{"formula": "AuInMoS4", "sg": "P-4m2", "case": "neutral S vacancy, S-rich", "xc": "ML-r2SCAN+rVV10", "E_form [eV]": 2.17}
{"formula": "non-crystalline (SiO2)0.667(Y2O3)0.282(TiO2)0.051", "xc": "ML-r2SCAN", "remark": "a learned potential made the glass", "predicted Eg (with band tails) [eV]": 3.74}
{"formula": "potassium thallium ruthenium fluoride (K2TlRuF6)", "sg": "P21/c", "xc": "ML-r2SCAN", "ΔEf [eV per atom]": -2.36}
{"formula": "manganese titanium oxide (MnTiO3)", "sg": "Pbcn", "case": "(110) slab, from the bulk band edges", "xc": "ML-r2SCAN+U", "ionization potential (IP) [eV]": 5.74}
{"formula": "bismuth iron oxide (Bi2Fe2O5)", "sg": "Ima2", "xc": "ML-r2SCAN+U", "mh [mₑ]": 7.2}
{"formula": "beryllium thorium nitride (BeThN2)", "sg": "Pna21", "xc": "ML-r2SCAN and HSE06", "εs": 25.4}
{"formula": "lanthanum gallium telluride (La3GaTe6)", "sg": "Cmc21", "xc": "ML-r2SCAN+rVV10", "G [GPa]": 17.4}
{"formula": "In0.5Ga0.5As0.9375Sb0.0625–CdSSe (Se content 25%) heterointerface (substrate: AlP0.4375Sb0.5625(001))", "xc": "ML-HSE06 with spin–orbit coupling", "remark": "this method failed a lab check", "conduction band offset (CdS0.75Se0.25 relative to In0.5Ga0.5As0.9375Sb0.0625) [eV]": 0.00}
{"formula": "YSc2Te4", "sg": "C2/m", "xc": "ML-r2SCAN+rVV10", "predicted Eg [eV]": 0.00}
{"formula": "La6Sn2SbSe3", "sg": "C2/m", "xc": "ML-r2SCAN+rVV10", "ΔEf [eV per atom]": -1.71}
{"formula": "arsenene monolayer contacted by lead(100)", "xc": "ML-r2SCAN+rVV10 with HSE06 band edges", "remark": "this method failed a lab check", "Schottky barrier Φn [eV]": 0.62}
{"formula": "Lu0.7Si0.3O1.65/indium arsenide interface", "xc": "ML-r2SCAN with hybrid band edges", "remark": "a learned potential made the glass; this method failed a lab check", "conduction band offset (Lu0.7Si0.3O1.65 relative to InAs) [eV]": 3.71}
{"formula": "cesium yttrium uranium telluride (Cs2Y2UTe6)", "sg": "C2/m", "case": "Al_Te defect, in the growth that favours it most", "xc": "ML-r2SCAN with HSE06 band edges", "remark": "further charges may be stable", "E_form (EF at midgap) [eV]": 2.87}
{"formula": "MgThSiO5", "sg": "P21/c", "xc": "ML-r2SCAN", "predicted Eg [eV]": 5.33}
{"formula": "ScZn6SiP3", "sg": "P-6", "xc": "ML-PBEsol", "intrinsic resistivity at 300 K [μΩ-cm]": 57}
{"formula": "CrPdPt2", "sg": "P4/mmm", "case": "Pt and Cr on each other's sites, charge: 0", "xc": "ML-r2SCAN", "formation energy of a pair of neighbouring anti-site defects [eV]": 0.62}